compound & space group & functional & result \\
\hline
Al$_{18}$O$_{21}$N$_{4}$ & R32 & ML-r2SCAN, quasi-harmonic to first order & mean linear thermal expansion at 300 K by r2SCAN 4.7 10⁻⁶/K \\
Mg$_{3}$SrO$_{4}$ & Pmn2$_{1}$ & ML-r2SCAN meta-GGA & mean linear thermal expansion at 300 K 6.4 ppm/K \\
Be$_{4}$P$_{2}$S & P3$_{1}$21 & ML-r2SCAN+rVV10 & mean linear thermal expansion at 300 K 9.8 ppm/K \\
Fe$_{3}$In & Pm$\bar{3}$m & ML-r2SCAN meta-GGA & mean linear thermal expansion at 300 K 14.3 ppm/K \\
Pd2V2O7 & C2/c & ML-r2SCAN meta-GGA & mean linear thermal expansion at 300 K 2.5 ppm/K \\
Mn$_{5}$Fe$_{5}$Ge$_{4}$ & P$\bar{6}$m2 & ML-r2SCAN, quasi-harmonic to first order & mean linear thermal expansion at 300 K by r2SCAN 15.3 10⁻⁶/K \\
YInAgTe$_{4}$Se & R$\bar{3}$m & ML-r2SCAN meta-GGA & mean linear thermal expansion at 300 K 16.1 ppm/K \\
BaHf(CoO$_{3}$)$_{2}$ & R$\bar{3}$c & ML-r2SCAN meta-GGA & mean linear thermal expansion at 300 K 6.1 ppm/K \\